Surrogate-model predictions (not first-principles results)

Formula & Method & Remark & DC dielectric constant \\
\hline
amorphous Al85Mo15 oxynitride with 35% N & ML-DFT-r2SCAN & a learned potential made the glass & 11.3 \\
amorphous aluminum-arsenic-selenium (20 at.% Al, 11 at.% As and 69 at.% Se) & ML-DFT-r2SCAN & a learned potential made the glass & 9.5 \\
amorphous Ga$_{20}$Al$_{12}$La$_{8}$O$_{60}$ & ML-DFT-r2SCAN & a learned potential made the glass & 13.2 \\
InTaZnO$_x$ glass (In:Ta:Zn = 83:11:6) & ML-DFT-r2SCAN & a learned potential made the glass & 17.4 \\